Machine-learning estimates, not calculations

HfO2 (P21/c), migration of interstitial Cd, monoclinic, charge 0 by ML-HSE06 → long-range migration barrier 2.03 eV